Approximate values from a learned model for real and hypothetical materials (not first-principles results):

Te7CdC8O24 (Pm-3m, No. 221) by ML-r2SCAN meta-GGA -> electronic permittivity by r2SCAN 3.70